Cs3Ti2O2Br7 (Cmcm) | ML-DFT-r2SCAN | hole mass 2.47 m0
Mg12Cd4S13O3 (Imm2) | ML-r2SCAN+rVV10 | hole mass 1.67 m0
Sr2Cu2TeS6Br2 (P2_1/c) | ML-DFT-r2SCAN | hole mass 3.6 m0
Li2Cr2SnO6 (Cm) | ML-r2SCAN+U | hole mass 8.7 m0
Sr3SnMo2Pb2S12 (Cc) | ML-r2SCAN+U | hole mass 4.7 m0
MgBr2·2H2O (C2/m) | ML-r2SCAN+rVV10 | hole mass 1.67 m0
Hf2N2S (P6_3/mmc) | ML-DFT-r2SCAN | hole mass 0.56 m0
LiKHgF4 (R-3) | ML-r2SCAN+rVV10 | hole mass 6.4 m0
C7H7N3O6 (P-1) | ML-r2SCAN+rVV10 | hole mass 8.6 m0
Ca2CdBr6 (P-3) | ML-r2SCAN+rVV10 | hole mass 2.58 m0
YCuTe2 (P3m1), carriers: holes | ML-HSE06 with spin-orbit coupling where it matters, averaged at 300 K, over all directions | average hole effective mass (HSE06) 0.34 m0
La2WTe3O12 (Pnma) | ML-DFT-r2SCAN | hole mass 3.9 m0
Mg3Te2RuI4 (P-3m1) | ML-r2SCAN+rVV10 | hole mass 2.35 m0
La2MgGeBiPtO10 (P-1) | ML-r2SCAN+rVV10 | hole mass 7.2 m0
B2S3 (P-1) | ML-r2SCAN+rVV10 | hole mass 1.68 m0
CsAgBrF (P6_3mc) | ML-r2SCAN+rVV10 | hole mass 2.46 m0
Cd2Al2S5 (R3m) | ML-r2SCAN+rVV10 | hole mass 1.27 m0
YCo3O6 (Pnma) | ML-DFT-r2SCAN | hole mass 7.6 m0
KPb2LuSe4 (P-1) | ML-r2SCAN+rVV10 | hole mass 0.50 m0
Cu3Ti2O5F4 (I4/mmm) | ML-DFT-r2SCAN | hole mass 1.71 m0
Ba20H28N4BiO14 (P-1) | ML-r2SCAN+rVV10 | hole mass 8.2 m0
MgNiIO6 (P312) | ML-DFT-r2SCAN | hole mass 5.3 m0
BaMg2As2 (I4/mmm) | ML-r2SCAN+rVV10 | hole mass 0.53 m0
Sr13Ti3GeH3N13 (Cm) | ML-r2SCAN+rVV10 | hole mass 7.2 m0
Nb4AlGa3O16 (Cm) | ML-DFT-r2SCAN | hole mass 3.8 m0
C9H12N2O5 (P21) | ML-r2SCAN+rVV10 | hole mass 9.2 m0
MnB12C2 (P2/c) | ML-DFT-r2SCAN | hole mass 1.51 m0
K3Br2Cl (P3) | ML-r2SCAN+rVV10 | hole mass 5.5 m0
Si7Sn2O18 (Immm) | ML-r2SCAN, averaged at 300 K, over all directions | avg. mh* 1.74 m0
NaLiK2I4 (I-4) | ML-r2SCAN+rVV10 | hole mass 2.63 m0
NdMoO4Cl (P212121) | ML-DFT-r2SCAN | hole mass 2.33 m0
Sn3FeH8 (Pmmm) | ML-r2SCAN+U+rVV10 | hole mass 1.57 m0